Surrogate-model predictions for materials that may not exist (not first-principles results).

Within ML-r2SCAN+rVV10 with HSE06 band edges, Pm-3m PdCu3(100) on Pnma CaSnO3(010) (remark: this method failed a lab check) is found to have an electron barrier of 1.37 eV.
I4/mcm Pt3Ge(101) on C2/m In4GeO8(20-1) was studied in ML-r2SCAN+rVV10 with HSE06 band edges (remark: this method failed a lab check), where its electron barrier equals -0.05 eV.
Cmcm ScGe2(010) on I4/mmm Ba2ZrS4(001) was studied in ML-r2SCAN+rVV10 with HSE06 band edges (remark: this method failed a lab check), where its electron barrier equals -0.78 eV.
a tetragonal FePt(001) contact to rhombohedral CaGa₂As₂(101̄4) was studied in ML-r2SCAN+rVV10 with HSE06 band edges (remark: this method failed a lab check), where its electron barrier equals 0.75 eV.
a hexagonal Ru(101̄0) contact to scheelite-type CaZnF₄(001) was studied in ML-r2SCAN+rVV10 with HSE06 band edges (remark: this method failed a lab check), where its electron barrier equals 2.26 eV.
a cubic ZrRu(110) contact to tetragonal Ba₄Sb₂O(001) was studied in ML-r2SCAN+rVV10 with HSE06 band edges (remark: this method failed a lab check), where its electron barrier equals -0.10 eV.
a cubic PtAl(100) contact to trigonal Ag₂BaS₂(0001) was studied in ML-r2SCAN+rVV10 with HSE06 band edges (remark: this method failed a lab check), where its electron barrier equals 0.54 eV.
Within ML-r2SCAN+rVV10 with HSE06 band edges, a monoclinic Sr₂Ru₃O₁₀(100) contact to cubic PbS(111) (remark: this method failed a lab check) is found to have an electron barrier of 0.44 eV.